Machine-learning estimates, not calculations

estimated r²SCAN+rVV10 gives HgPo(100) grown on PbTe(100) (remark: this method failed a lab check: work of separation) a work of separation per unit area of 0.82 J m-2.
estimated r²SCAN+rVV10 gives Pd(100) grown on Ni<sub>2</sub>Ge(100) a work of separation per unit area of 3.42 J m-2.
estimated r²SCAN+rVV10 gives Nb(110) grown on CoSn(0001) a work of separation per unit area of 4.54 J m-2.
estimated r²SCAN+rVV10 predicts that Fm-3m Pb(110) on R-3m BaNiF6(11-20) (remark: this method failed a lab check: work of separation) has a work of separation per unit area of 1.58 J m-2.
estimated r²SCAN+rVV10 gives NbAs<sub>2</sub>(10-1) grown on TiSb<sub>2</sub>(101) a work of separation per unit area of 1.7 J m-2.
estimated r²SCAN+rVV10 predicts that VN(100) grown on ScRh<sub>3</sub>(100) has a work of separation per unit area of 2.9 J m-2.
estimated r²SCAN+rVV10 predicts that CuS<sub>2</sub>(100) grown on WSi<sub>2</sub>(001) has a work of separation per unit area of 1.74 J m-2.
estimated r²SCAN+rVV10 predicts that Hf<sub>5</sub>Si<sub>3</sub>(0001) grown on Ag<sub>2</sub>MoO<sub>4</sub>(111) (remark: this method failed a lab check: work of separation) has a work of separation per unit area of 2.48 J m-2.